{"compound": "CoSi2O4", "space_group": "No. 141", "system": "(001) facet", "method": "ML-r²SCAN+U", "ionization potential [eV]": 5.52}
{"compound": "BeTe2", "space_group": "No. 205", "system": "(100) facet", "method": "ML-r2SCAN", "ionization potential [eV]": 4.89}
{"compound": "Dy3Te4Cl", "space_group": "No. 11", "system": "(100) facet", "method": "ML-r2SCAN", "remark": "4f levels left out", "ionization potential [eV]": 5.47}
{"compound": "Hf2GeO6", "space_group": "No. 60", "system": "(110) facet", "method": "ML-r2SCAN", "ionization potential [eV]": 7.10}
{"compound": "Al3NbTe4", "space_group": "I-43m", "system": "(110) surface", "method": "ML-r2SCAN", "ionization potential [eV]": 4.86}
{"compound": "BaCaZrSnO6", "space_group": "No. 216", "system": "(110) facet", "method": "ML-r2SCAN", "ionization potential [eV]": 6.06}
{"compound": "BaCaZnSb2", "space_group": "Cmc21", "system": "(100) surface", "method": "ML-r²SCAN+rVV10", "ionization potential [eV]": 3.89}
{"compound": "Rb2SeS2", "space_group": "Cmc21", "system": "(530) surface", "method": "ML-r²SCAN+rVV10", "ionization potential [eV]": 3.82}
{"compound": "Ba2Cu(BO3)2", "space_group": "C2/m", "system": "(010) surface", "method": "ML-r2SCAN", "ionization potential [eV]": 4.33}
{"compound": "Y4Zr3O12", "space_group": "No. 2", "system": "(1-11) facet", "method": "ML-r2SCAN", "ionization potential [eV]": 6.23}
{"compound": "perovskite lanthanum tungsten nitride", "system": "(11-20) facet", "method": "ML-r2SCAN", "ionization potential [eV]": 5.42}
{"compound": "Rb4GaAlSb4", "space_group": "Pnma", "system": "(210) surface", "method": "ML-r2SCAN", "ionization potential [eV]": 3.33}
{"compound": "FeCrTa2O8", "space_group": "Imm2", "system": "(130) surface", "method": "ML-r2SCAN", "ionization potential [eV]": 6.26}
{"compound": "SrCrF6", "space_group": "No. 148", "system": "(101) facet", "method": "ML-r²SCAN+U", "ionization potential [eV]": 8.20}
{"compound": "GaAlO4", "space_group": "No. 109", "system": "(110) facet", "method": "ML-r²SCAN+U+rVV10", "ionization potential [eV]": 7.30}
{"compound": "SrTiN2", "space_group": "P4/nmm", "system": "(112) surface", "method": "ML-r2SCAN", "ionization potential [eV]": 3.59}
{"compound": "CdAl2SeS3", "space_group": "P1", "system": "(1-10) surface", "method": "ML-r²SCAN+rVV10", "ionization potential [eV]": 6.36}
{"compound": "Hf2Zn3Ni2Ge3O15", "space_group": "No. 76", "system": "(100) facet", "method": "ML-r2SCAN", "ionization potential [eV]": 5.98}
{"compound": "BaMn2Cr2F12", "space_group": "No. 115", "system": "(001) facet", "method": "ML-r2SCAN", "ionization potential [eV]": 5.20}
{"compound": "double perovskite Ca2GaTaO6", "system": "(010) facet", "method": "ML-r2SCAN", "ionization potential [eV]": 6.60}
{"compound": "H17Pb4C6N3O4", "space_group": "No. 4", "system": "(10-1) facet", "method": "ML-r²SCAN+rVV10", "ionization potential [eV]": 5.03}
{"compound": "tin sesquioxide (Sn2O3)", "space_group": "No. 148", "system": "(0001) facet", "method": "ML-r2SCAN", "ionization potential [eV]": 5.61}
{"compound": "K3Ge2Nb3O13", "space_group": "No. 189", "system": "(0001) facet", "method": "ML-r2SCAN", "ionization potential [eV]": 5.55}
{"compound": "Rb2WO4", "space_group": "Pnma", "system": "(011) surface", "method": "ML-r²SCAN+rVV10", "ionization potential [eV]": 5.81}